rubidium tetrafluorozincate (110) [#139] (from the bulk band edges) was studied in ML-r2SCAN+rVV10, where its ionization energy equals 7.27 eV.
Within ML-r2SCAN, the (10-1) surface of Ca7NdV4SbO21 [P21] is found to have a surface energy of 0.88 J/m².
the AlN (101̄0)/Mo₂B interface was studied in ML-r2SCAN, where its interface energy equals 2.94 J/m².
Within ML-r2SCAN, an isolated P impurity in rhodium metal is found to have a heat of solution from its element of -0.63 eV.
glassy Si₀.₄Ti₀.₃₆Zr₀.₁₅Hf₀.₀₉O₂ was studied in ML-r2SCAN (remark: a learned potential made the glass), where its static dielectric constant equals 12.1.
Within ML-r2SCAN with HSE06 band edges, the ZnO (0001̄)/TiNi₂Ga interface (remark: this method failed a lab check) is found to have an electron barrier of 0.19 eV.
Within ML-r2SCAN, the neutral point defect V_N in Zr₆As₂Se₃N₄ [#15] (N-rich) is found to have a formation energy of 3.51 eV.
Ba₂AgPuO₆ [#12] was studied in ML-r2SCAN+U, where its estimated band gap equals 1.18 eV.
glassy As₂₈S₇₂ was studied in ML-r2SCAN+rVV10 (remark: a learned potential made the glass), where its formation energy equals -0.01 eV/atom.
The (100) surface of Fe6CoSi [P4/mmm] was studied in an ML model of the study of adsorption in HSE06 (starting from r2SCAN's structures), where its adsorption energy of Cl by HSE06 equals -1.69 eV.
trigonal Ta₂C (0001) deposited on cubic SrO (100) was studied in ML-r2SCAN+rVV10 with HSE06 band edges (remark: this method failed a lab check), where its electron barrier equals 0.67 eV.
LiErSe₂ [#166] was studied in ML-r2SCAN, where its static dielectric constant equals 18.8.
Within ML-r2SCAN+rVV10, Li2BaPaCl8 [P-1] is found to have an electron effective mass of 19.5 electron masses.
Within ML-r2SCAN+rVV10 with HSE06 band edges, monolayer ZrS3 on V(110) (remark: this method failed a lab check) is found to have an electron barrier of 0.01 eV.
Zr₂NbAg₂ [#31] was studied in ML-r2SCAN, where its formation energy equals 0.00 eV per atom.
Within ML-r2SCAN, Ti₆CO₂ [#58] is found to have a formation energy of -1.57 eV per atom.
Within ML-r2SCAN+rVV10 with HSE06 band edges, the Td-MoTe₂/1L-PdS₂ junction (remark: this method failed a lab check) is found to have an electron barrier of 0.85 eV.
glassy Hf₀.₆₅Si₀.₁₈Zr₀.₁₇OxNy (N/(N+O) = 0.25) was studied in ML-r2SCAN+rVV10 (remark: a learned potential made the glass), where its formation energy equals -3.04 eV/atom.
Al₀.₄₃₇₅Ga₀.₅₆₂₅Sb/InAs₀.₇₅P₀.₂₅, strained to AlAs₀.₅₅Sb₀.₄₅ (001) was studied in ML-HSE06 + SOC (remark: this method failed a lab check), where its hole barrier from the first layer into the second equals 0.66 eV.
Within ML-r2SCAN, CoVSi4 [P4/mmm] is found to have a bulk modulus of 177 GPa.
Ge₂Sc₂O₇ [#5] was studied in ML-HSE06, where its estimated band gap equals 6.00 eV.
cubic BaS (100) with a rhombohedral Ge₄As₂Te₇ (0001) overlayer, lattice match 2 was studied in ML-r2SCAN+rVV10 with HSE06 band edges, where its valence offset (film less substrate) equals 0.88 eV.
RbPdS2 [C2/c] was studied in ML-r2SCAN+rVV10, where its formation energy equals -0.74 eV per atom.
Within ML-r2SCAN+rVV10, the InAs₂S₄Cl bilayer (remark: this method failed a lab check) is found to have a work of separation of 0.307 J/m².